Approximate values from a learned model for known or invented materials (not calculations).

Pm-3m TiIr₃(100)/Pnnm FeP₂(010) | ML-r²SCAN+rVV10 with HSE06 band edges (remark: this method failed a lab check) | electron Schottky barrier 0.35 eV
SrSn₂O₃ (space group Pcca), (210) slab | ML-DFT (r2SCAN) | surface energy per unit area 0.35 J m⁻²
In₃P₂ (space group Pbcm) | ML-r²SCAN+rVV10 | unscreened plasma frequency 2.19 eV
Cr₆TiCl₁₀ (space group P-1) | ML-r²SCAN+rVV10 | heat of formation -1.30 eV atom⁻¹
BaSrPd2P2 (space group P-3m1) | ML-DFT (r2SCAN) | shear modulus μ 34.0 GPa
InAlN (25% In)/InAlN (31.25% In) heterojunction on a (0001) ZnO substrate | ML-HSE06 + SOC (remark: this method failed a lab check) | ΔE_c (second layer relative to the first layer) -0.26 eV
PrZn11 (space group I41/amd), Zn and Pr on each other's sites, charge: 0 | ML-DFT (r2SCAN) | formation energy of a pair of neighbouring anti-site defects 3.06 eV
Li₂CaSi₂O₆ (space group P2₁/c) | ML-hybrid DFT (HSE06) | optical permittivity ε_opt 2.57
BaCa₂Ti₆Fe₆As₈ (space group I-4m2) | ML-hybrid DFT (HSE06) | estimated band gap 0.00 eV
Th₃Ti₃InPt₂₄ (space group Pm-3m), (211) slab | ML-r²SCAN+rVV10 | electron work function 4.61 eV
SrRu₃O₁₂ (space group R3c), (11-20) slab | ML-DFT (r2SCAN) | surface energy per unit area 0.14 J m⁻²
Na₂ZrUO₆ (space group R-3), (01-15) slab | ML-DFT (r2SCAN) | surface energy per unit area 1.03 J m⁻²
Zr₃MoZn₂C₂ (space group P3m1), (01-11) slab | ML-DFT (r2SCAN) | surface energy per unit area 1.78 J m⁻²
Fe₃Sb₂O₇Br (space group R3m), (0001) slab | ML-r²SCAN+U | surface energy per unit area 0.11 J m⁻²
glassy (Ga₂O₃)₀.₆₂₆(SiO₂)₀.₂₆(TeO₂)₀.₁₁₄ | ML-r²SCAN with HSE06's shift (remark: a learned potential made the glass; this method failed a lab check) | estimated Tauc optical gap 3.89 eV
amorphous Sn75Si18Ga7 oxide | ML-r²SCAN+rVV10 (remark: a learned potential made the glass) | formation energy relative to the pure elements -1.93 eV atom⁻¹